ML estimates:

| Crystal | Symmetry | Case | Theory | Remark | Result |
|---|---|---|---|---|---|
| potassium lithium niobium oxide (K₂LiNbO₄) | No. 4 | - | ML-r2SCAN | - | electron effective mass 0.66 m_0 |
| InP/Al₀.₅₆₂₅Ga₀.₄₃₇₅As₀.₇₅P₀.₂₅ interface, (001) orientation, at the in-plane lattice constant of In₀.₅Al₀.₅P | - | - | ML-HSE06+SOC | this method failed a lab check | band offset VBM(InP) − VBM(Al₀.₅₆₂₅Ga₀.₄₃₇₅As₀.₇₅P₀.₂₅) 0.04 eV |
| Os(0001) on BiOCl(001) (matlockite structure) | - | - | ML-r2SCAN+rVV10 with HSE06 band edges | - | Φ_Bn 0.08 eV |
| monoclinic AlGa₃N₄(010) [wurtzite (11-20)] covered by cubic HfN(100) | - | - | ML-r2SCAN+rVV10 with HSE06 band edges | this method failed a lab check | Φ_Bn 1.13 eV |
| Ni3Cu on amorphous Al2O3 with 2 O/nm² between them | - | - | ML-r2SCAN | a learned potential made the glass | unrelaxed work of separation 1.77 J/m2 |
| Cr₃Ga/AlN(0001) metal-semiconductor junction | - | - | ML-r2SCAN | - | interfacial energy 2.73 J/m2 |
| HfSrSiO₅ | No. 15 | - | ML-r2SCAN | - | ε_∞ 3.35 |
| non-crystalline As₀.₂S₀.₈ | - | - | an ML model of a learned potential | - | dens. 2.45 g/cm3 |
| HgZn2AsI3 | Pmm2 | (010) surface | ML-r2SCAN+rVV10 | - | surface energy 0.26 J/m2 |
| Nb₂CS₂/1L-PtTe₂ contact | - | - | ML-r2SCAN+rVV10 with HSE06 band edges | this method failed a lab check | Φ_Bn 1.02 eV |
| BaCAs₂O₈ | No. 12 | (1 1 2̄) slab | ML-r2SCAN | - | valence band maximum below the vacuum level 7.37 eV |
| NiSi₂(110)/1L-SnS contact | - | - | ML-r2SCAN+rVV10 | - | unrelaxed work of separation W_sep 0.62 J/m2 |
| calcium holmium oxide (CaHo₂O₄) | No. 63 | O vacancy hopping, ion charge: -2, path: the easiest | ML-r2SCAN on a learned potential's paths | - | E_mig 1.03 eV |
| calcium beryllium tungsten nitride (Ca₂BeWN₄) | No. 121 | - | ML-HSE06 | - | estimated bandgap energy 3.03 eV |
| β-(Al₀.₃₇₅Ga₀.₆₂₅)₂O₃/β-Al₀.₅In₀.₂₅Ga₁.₂₅O₃ interface, (2̄01) orientation, at the in-plane lattice constant of β-AlGaO₃ | - | - | an ML model of a dielectric-dependent hybrid+SOC | this method failed a lab check | band offset CBM(β-Al₀.₅In₀.₂₅Ga₁.₂₅O₃) − CBM(β-Al₀.₇₅Ga₁.₂₅O₃) -0.39 eV |
| Li-Pt-Al compound LiPt₂Al | No. 139 | (1 1 2) slab | ML-r2SCAN | - | electron work function 4.46 eV |
| Al₂Ca₅Si₃O₁₄ | No. 15 | absolute temperature 300 K | ML-r2SCAN | - | monoisotopic lattice thermal conductivity 2.84 W m⁻¹ K⁻¹ |
| sodium praseodymium ruthenium oxide (NaPr₂RuO₆) | No. 14 | Zr_Pr | ML-HSE06 | further charges may be stable; 4f levels left out | trap level E_t − E_v (+1/0) 2.17 eV |
| rhodium vanadium oxide (RhVO₄) | No. 63 | - | ML-r2SCAN | - | ε_∞ 6.94 |
| Sr-Ga-Sn compound SrGa₂Sn | No. 123 | (1 1 1) slab | ML-RPBE | - | oxygen adsorption energy calculated with the RPBE functional -0.48 eV |
| Ir(001) on BaF2(110) (fluorite structure) | - | - | ML-r2SCAN+rVV10 with HSE06 band edges | - | Φ_Bn 4.33 eV |
| Pd-Fe-Co-Al compound Pd₃Fe₂Co₄Al₃ | No. 164 | - | ML-PBEsol | - | G 73 GPa |
| sodium yttrium sulfide (NaYS₂) | No. 122 | - | ML-HSE06+D3 | - | enthalpy of formation -1.88 eV atom⁻¹ |
| amorphous Al58Ta25S17 oxide | - | - | ML-r2SCAN | a learned potential made the glass | formation energy -2.95 eV atom⁻¹ |